## P21/m In6S7(100) on P63/mmc AgCoO2(10-10)
ML-r²SCAN+rVV10 with HSE06 band edges results
valence offset (film less substrate): 1.35 eV